{"formula": "Pb2ZnSbO6", "sg": "R-3m", "xc": "ML-r²SCAN", "vibrational free energy at 200 K [meV atom⁻¹]": 32.7}
{"formula": "FLaTe", "sg": "P6₃/mmc", "xc": "ML-r²SCAN", "vibrational free energy at 200 K [meV atom⁻¹]": -0.2}
{"formula": "AgS₄ScSn", "sg": "I-4", "xc": "ML-r²SCAN", "vibrational free energy at 200 K [meV atom⁻¹]": 9.2}
{"formula": "Ca₇Cu₈O₁₆Sr", "sg": "P1", "xc": "ML-r²SCAN", "vibrational free energy at 200 K [meV atom⁻¹]": 42.6}
{"formula": "BiORb₃", "sg": "Cm", "xc": "ML-r²SCAN+rVV10", "vibrational free energy at 200 K [meV atom⁻¹]": -25.9}
{"formula": "H₃LiO₅S", "sg": "Pna2₁", "xc": "ML-r²SCAN", "vibrational free energy at 200 K [meV atom⁻¹]": 148.7}
{"formula": "NbO₃Ti", "sg": "R-3", "xc": "ML-r²SCAN+U", "vibrational free energy at 200 K [meV atom⁻¹]": 59.2}
{"formula": "BiO₂Rb", "sg": "R3", "xc": "ML-r²SCAN", "vibrational free energy at 200 K [meV atom⁻¹]": 10.9}
{"formula": "ScCrFeSe4", "sg": "Cm", "xc": "ML-r²SCAN", "vibrational free energy at 200 K [meV atom⁻¹]": 5.8}
{"formula": "C₁₀H₉N₃OS", "sg": "P-1", "xc": "ML-r²SCAN", "vibrational free energy at 200 K [meV atom⁻¹]": 197.4}
{"formula": "C₆Mo₃Sc₂Ta", "sg": "Pmn2₁", "xc": "ML-r²SCAN", "vibrational free energy at 200 K [meV atom⁻¹]": 68.4}
{"formula": "Cu₆HO₁₄RhSi₃", "sg": "C2/c", "xc": "ML-r²SCAN+U", "vibrational free energy at 200 K [meV atom⁻¹]": 78.8}
{"formula": "Bi₂HfMgO₆", "sg": "R3", "xc": "ML-r²SCAN", "vibrational free energy at 200 K [meV atom⁻¹]": 39.7}
{"formula": "ZrTeO5", "sg": "C2/c", "xc": "ML-r²SCAN", "vibrational free energy at 200 K [meV atom⁻¹]": 65.4}
{"formula": "Gd4Sc2MnPb2O14", "sg": "P21/c", "xc": "ML-r²SCAN", "vibrational free energy at 200 K [meV atom⁻¹]": 41.1}
{"formula": "Cr₂₁Pb₇Pt₄Tc", "sg": "Amm2", "xc": "ML-r²SCAN", "vibrational free energy at 200 K [meV atom⁻¹]": 1.3}
{"formula": "CrSbSe", "sg": "P2₁3", "xc": "ML-r²SCAN", "vibrational free energy at 200 K [meV atom⁻¹]": 7.2}
{"formula": "Sr2Zn2O2SeTe", "sg": "P3m1", "xc": "ML-r²SCAN", "vibrational free energy at 200 K [meV atom⁻¹]": 11.2}
{"formula": "Li2CuP2O7", "sg": "C2/c", "xc": "ML-r²SCAN", "vibrational free energy at 200 K [meV atom⁻¹]": 84.0}
{"formula": "Br₉In₃V₂", "sg": "I-4m2", "xc": "ML-r²SCAN+U+rVV10", "vibrational free energy at 200 K [meV atom⁻¹]": -24.0}
{"formula": "FeNaS₃SbY", "sg": "Pmc2₁", "xc": "ML-r²SCAN", "vibrational free energy at 200 K [meV atom⁻¹]": 8.9}
{"formula": "LiMn2Pt5", "sg": "Cmmm", "xc": "ML-r²SCAN", "vibrational free energy at 200 K [meV atom⁻¹]": 4.9}
{"formula": "Ca3BiP", "sg": "P63/mmc", "xc": "ML-r²SCAN+rVV10", "vibrational free energy at 200 K [meV atom⁻¹]": 0.5}
{"formula": "Ba₂Ir₂O₁₂PtTc", "sg": "P312", "xc": "ML-r²SCAN", "vibrational free energy at 200 K [meV atom⁻¹]": 51.1}